Calculated results with some random noise added

| compound | symmetry | case | method | remark | result |
|---|---|---|---|---|---|
| monoclinic ZrO2 | P21/c | Ga in place of one Zr atom paired with a Ge atom occupying a Zr site | approximate HSE06 | the host may rearrange around Ga_Zr–Ge_Zr(+1) | binding energy (attraction positive) for Ga_Zr(0) + Ge_Zr(+1) → Ga_Zr–Ge_Zr(+1) 0.51 eV |
| bulk 2H-WSe2 | - | substitutional Cl on the Se sublattice paired with the W vacancy | approximate HSE06 | - | binding energy, neutral complex from neutral partners 2.75 eV |